Values estimated by a neural network for materials that may not exist (not first-principles results)

Calculations on the HfRu/β-Ga₂O₃ (100) contact with ML-r2SCAN meta-GGA yield an interface energy of -1.83 J/m².

With ML-r²SCAN+U, we obtain for orthorhombic FeS₂O₅ (Pna2₁) a predicted band gap of 2.90 eV.

Calculations on orthorhombic Na₄CoF₆ (Cmcm) with ML-r²SCAN+U yield a hole mass of 27.2 m_e.

With ML-r²SCAN with HSE06 band edges, we obtain for a V_O center in trigonal Na₂TeO₃ (P3̄) (remark: further charges may be stable) a transition level above valence band (+1/0) of 1.95 eV.

Calculations on NiRh6Pt (P4/mmm) with ML-r2SCAN meta-GGA yield an energy of formation of 0.02 eV/atom.

With ML-r2SCAN meta-GGA, we obtain for orthorhombic Hf₂AuAs (Amm2) a bulk modulus of 152 GPa.

With ML-r2SCAN meta-GGA, we obtain for cubic La₉In₃Ag (Fm3̄m) a mean linear thermal expansion at 300 K of 12.7 ppm/K.

With ML-r2SCAN meta-GGA, we obtain for a neutral O vacancy in ZrTi3O8 (P2) (O-rich) a defect formation energy of 5.38 eV.

With ML-r2SCAN meta-GGA, we obtain for rhombohedral Sc₄Pd₂CuAl (R3̄m) a bulk modulus of 104 GPa.

With ML-r2SCAN meta-GGA, we obtain for tetragonal Li₂MgSnS₄ (I4̄2m) a mean electron mass of 0.46 m_e.

Calculations on a V_S× center in monoclinic In₂Se₂S (Cc) (S-rich limit) with ML-r2SCAN meta-GGA yield a defect formation energy of 1.69 eV.

With ML-r2SCAN meta-GGA, we obtain for hydrogen in nickel at 800 K a free energy of segregation to grain boundaries of -0.27 eV.

With ML-r2SCAN meta-GGA, we obtain for a (001)-oriented surface of monoclinic La₂Pu₂AlTeO₆ (Pm) a work function of 2.90 eV.

Calculations on an Os (0001) coating on PdSi (111) (MnP structure) with ML-r²SCAN+rVV10 (remark: this method failed a lab check) yield a work of separation of 3.84 J/m².

Calculations on rhombohedral La₆BiO₁₂ (R3̄) with ML-r2SCAN meta-GGA yield a predicted band gap of 0.00 eV.

With ML-r²SCAN+rVV10, we obtain for a (0001)-oriented surface of trigonal Sr₂P (P3̄m1) a work function of 3.10 eV.